Mn2O2(SO3) (space group Aem2), (110) surface, from the bulk band edges | ML-r2SCAN+rVV10 | ionization potential 6.0 eV
K4HfNb9AsO29 (space group Cmmm), (201) surface, from the bulk band edges | ML-HSE06 | ionization potential 7.4 eV
Ta2Ca3O8 (space group R-3m), (01-12) face, from the bulk band edges | ML-r2SCAN | ionization potential 6.6 eV
MnZnCaF6 (space group P-31c), (10-12) face, from the bulk band edges | ML-HSE06 | ionization potential 7.5 eV
MoLiO3 (space group Cc), (011) face, from the bulk band edges | ML-r2SCAN | ionization potential 5.7 eV
AgSbO3 (space group R-3c), (01-12) face, from the bulk band edges | ML-r2SCAN | ionization potential 6.3 eV
GaAgO2 (space group R-3m), (01-15) face, from the bulk band edges | ML-r2SCAN | ionization potential 5.1 eV
WNiS4 (space group P2/c), (010) face, from the bulk band edges | ML-r2SCAN+U | ionization potential 5.8 eV